formula  space group  method  result
B5 Co3 Ru1  I41/amd  ML-r²SCAN  unscreened plasma frequency 3.2 eV
Ti2PTe2  P-3m1  ML-r²SCAN+rVV10  unscreened plasma frequency 3.2 eV
Ca2 Ga1 Mg1 Ru2 Si1 Sn1  P4mm  ML-r²SCAN  unscreened plasma frequency 3.6 eV
Fe1 Pd6 Sc1  Fm-3m  ML-r²SCAN  unscreened plasma frequency 4.3 eV
Ca3 O7 Ru2  P2/c  ML-r²SCAN  unscreened plasma frequency 1.5 eV
FeV5In4  P4/mmm  ML-r²SCAN  unscreened plasma frequency 2.5 eV
Al4 La1 Si3  Cmcm  ML-r²SCAN  unscreened plasma frequency 4.5 eV
Co3 Pd3 Se4 Te8  P2/m  ML-r²SCAN, from the Fermi surface  direction-averaged plasma frequency 2.8 eV
Ca2RhAs2  C2/m  ML-r²SCAN+rVV10  unscreened plasma frequency 2.6 eV
Pr2Nb4Zn2Cd5Au2  Pm  ML-r²SCAN  unscreened plasma frequency 2.5 eV
Y12Sn3BiTe6Se2  Pm  ML-r²SCAN+rVV10  unscreened plasma frequency 2.9 eV
PrLa2B2C  I4/mmm  ML-r²SCAN  unscreened plasma frequency 3.5 eV